Throughout this document, values are a machine-learned model's estimates of what the named functional would produce, not calculations or measurements. Some random noise has been added.

According to ML-HSE06, the binding energy (positive if they attract) (between neutral defects) for the (N_O–Feᵢ) defect complex in theta-Al₂O₃ equals 4.8 eV.
The short answer is that the ML-r2SCAN segregation energy per dopant atom for the tin/silicon (100) heterointerface hosting Al substituting for Si (remark: an idealized interface) is about -1.2 eV.
If you need the binding energy (positive if they attract) (between neutral defects) for a Be-on-Ge substitution next to a Hf-on-Ge substitution in zinc-blende Si0.5Ge0.5 (an ordered alloy), ML-HSE06 gives 0.5 eV.
ML-r2SCAN | Sb on the Si sublattice at the interface of Hf3Si2 on silicon (100) (remark: an idealized interface) | segregation energy (negative when the best interface site is more stable than a site inside the semiconductor) | -0.8 eV
The predicted complex binding energy (positive = bound) for neutral pair from neutral constituents for the Bi-B pair (Bi_Zn–B_i) in GaInO4Zn (P2/m, no. 10, ordered alloy phase), using ML-HSE06, is about -0.5 eV.
For substitutional fluorine on the phosphorus site complexed with a cobalt interstitial defect (F_P–Coᵢ) in GaP, we find the ML-HSE06 binding energy (positive if they attract) (between neutral defects) to be about 2.02 eV.
The ML-HSE06 functional places the total binding energy for the vacancy-dopant cluster Zn2V in diamond-cubic Ge (Fd-3m) (remark: all defects neutral) at about 2.0 eV.
In the case of the nickel–carbon complex (Ni_i–C_i) in rutile (TiO2), the binding energy Eb (energy cost of separating the pair) for neutral defects from ML-HSE06 is 1.2 eV.
